At the ML-r2SCAN+rVV10 with HSE06 band edges level, BP(110) with an orthorhombic SrZrO₃(010) overlayer shows an Ev(SrZrO₃) - Ev(BP) of -2.36 eV.
According to ML-r2SCAN+rVV10, Ta₀.₆₄Zn₀.₁₅La₀.₁₄Nb₀.₀₇O₂.₁₃₅ glass (remark: a learned potential made the glass) has a material density of 7.17 g/cc.
According to ML-DFT-HSE06, I₃PbSb₃ (I4₁32) has a predicted E_gap of 0.94 eV.
According to ML-DFT-r2SCAN, La3MnPd12 (P4/mmm) has a Drude plasma frequency of 3.50 eV.
At the ML-r2SCAN+rVV10, without spin-orbit coupling, averaged at 300 K, over all directions level, MnO₄Sn (P2₁/c) shows an average hole effective mass of 2.32 m₀.
According to ML-r2SCANh, Ag2HgCeTi4O12 (Immm) (remark: without LO-TO splitting) has a highest Γ-point phonon frequency of 777 cm-1.
According to ML-DFT-r2SCAN, Cd₄S₃Se (P3₁21) has a predicted E_gap of 1.33 eV.
According to ML-GW (G0W0@r2SCAN), Li2Te (Fm-3m) has a predicted E_gap of 4.29 eV.
According to ML-r2SCAN+rVV10, Mg₂Sb₂Sr (P3̄m1) (remark: without LO-TO splitting) has a highest Γ-point phonon frequency of 245 cm-1.
At the ML-r2SCAN+rVV10 level, amorphous Zr59N23Hf11La7 oxide (remark: a learned potential made the glass) shows a material density of 5.78 g/cc.
According to ML-r2SCAN with HSE06 band edges, P vacancy in KNa2P (Fm-3m) (remark: further charges may be stable) has a (1+/0) level relative to the valence band maximum of 1.79 eV.
At the ML-r2SCAN+rVV10 level, FrLiMgSe₂ (I4̄m2) shows a mh* of 1.55 m₀.